Machine-learning estimates for possibly hypothetical materials (not first-principles results):

When Y3Co5Sn2Bi5S25 (space group I4/mmm) is calculated with ML-r²SCAN+rVV10, the E(lowest non-FM order) − E(FM) is 0 meV per magnetic atom.